Surrogate-model predictions

When the vacancy–indium complex (V_Si–In_C) in 4H-silicon carbide (P6_3mc) is calculated with ML-DFT-HSE06, the pairing energy ((In_C-V_Si)¹⁺ formed from In_C¹⁺ + V_Si⁰, isolated defects minus complex) is 5.12 eV.

We ran ML-estimated DFT-HSE06 on the rhenium–indium complex (Re_Zn–In_Zn) in ZnO (zinc(II) oxide) and found that its pairing energy ((In_Zn-Re_Zn)⁴⁺ formed from In_Zn¹⁺ + Re_Zn³⁺, isolated defects minus complex) is -1.35 eV.

We ran surrogate DFT-HSE06 on Si on Sn's site next to Ti on Sn's site in rutile SnO2 (P42/mnm) and found that its pairing energy ((Si_Sn-Ti_Sn)⁰ formed from Si_Sn⁰ + Ti_Sn⁰, isolated defects minus complex) is 0.13 eV.

When the tin–boron complex (Sn_Y–B_Y) in C-type yttrium(III) oxide is calculated with surrogate DFT-HSE06 (remark: shallow levels aren't counted), the charge-state transition level (2-/3-) referenced to the VBM is 5.31 eV.

We ran surrogate DFT-HSE06 on Si on Hf's site next to interstitial Ni in monoclinic HfO2 (P21/c) and found that its pairing energy (Fermi level at the conduction band minimum, isolated defects minus complex) is 0.89 eV.

We ran estimated DFT-HSE06 on the strontium–lithium complex (Sr_Hf–Li_Zr) in HfZrO4 (HZO) (Pc) (ordered alloy) (remark: shallow levels aren't counted) and found that its charge-state transition level (1+/0) referenced to the VBM is 0.73 eV.

We ran estimated DFT-HSE06 on the hydrogen–silver complex (H_i–Ag_Al) in AlN (aluminum nitride) and found that its pairing energy (Fermi level at the valence band maximum, isolated defects minus complex) is 0.41 eV.

When the calcium–boron complex (Ca_Si–B_Si) in quartz (silicon dioxide) (P3_221) is calculated with ML-predicted DFT-HSE06, the pairing energy ((B_Si-Ca_Si)³⁻ formed from B_Si¹⁻ + Ca_Si²⁻, isolated defects minus complex) is -1.44 eV.